These calculated values have been blurred a little, so none is exact

monoclinic HfO2 [P21/c], Sn_Hf-N_i pair by approximate HSE06 → +3/+2 charge-state transition energy above the VBM 1.38 eV
monoclinic ZrO2, gallium in place of one zirconium atom next to titanium on the zirconium site by approximate HSE06 (remark: the host may rearrange around Ga_Zr–Ti_Zr(+1); the host may rearrange around Ga_Zr–Ti_Zr(+2)) → E(+2/+1) − E_VBM -0.13 eV
bixbyite Sc2O3, 1NN complex of F substituting for O with N substituting for O by approximate HSE06 → transition level for +1/0 relative to the VBM 1.71 eV